- Zr4TiIn3 (1 1 1) surface (I4/mmm): ML-r2SCAN electron work function 3.87 eV
- Al4RhIr3 (1 0 1) surface (I4/mmm): ML-r2SCAN electron work function 4.60 eV